Output of a DFT surrogate for known or invented materials

[ML-DD-RSH-CAM] W3Y2O12 (space group P21/c, No. 14), oxygen on the yttrium site (remark: further charges may be stable): transition level above valence band (0/-1) = 3.51 eV
[ML-r2SCAN+rVV10] Ca2CdPoOsBr12 (space group P-1, No. 2): estimated band gap = 1.06 eV
[ML-DFT-r2SCAN] Hf2Se3 (space group Cc, No. 9): shear modulus = 46.2 GPa
[ML-r2SCAN+rVV10] S0.64Ga0.36 glass (remark: a learned potential made the glass): formation energy = -0.61 eV/atom